ML estimates for known or invented materials.

With ML-r²SCAN with HSE06 band edges, we obtain for the Er₂Pt–GaAs(100) interface (remark: this method failed a lab check; 4f levels left out) a Schottky barrier to the conduction band of 0.24 eV. With ML-r²SCAN, we obtain for AgAu₄In (space group Cmmm, orthorhombic) a predicted energy gap of 0.00 eV. With ML-r²SCAN+rVV10, we obtain for the (210) surface of CaRb₂Se₂ (space group Pnma, orthorhombic) (from the bulk band edges) an ionisation energy of 4.03 eV. With ML-r²SCAN+rVV10, we obtain for K₂Se (potassium selenide) (space group R3̄m, rhombohedral) an elastic shear modulus of 8.1 GPa. Calculations on CuPd(110) on CaTiO₃(001) (orthorhombic perovskite structure) with ML-r²SCAN+rVV10 with HSE06 band edges yield a Schottky barrier to the conduction band of 0.56 eV. Calculations on Te8IrS8 (space group Fm-3m) with ML-HSE yield a predicted energy gap of 0.00 eV. With ML-HSE, we obtain for Cs2BiSe3 (space group P21/c) an elastic shear modulus of 5.3 GPa. Calculations on SrZrO3/LaAl0.25Sc0.75O3 on Y0.5Bi0.5ScO3(001) with an ML model of a dielectric-dependent hybrid + SOC (remark: this method failed a lab check) yield a CBO (second layer relative to the first layer) of 0.91 eV.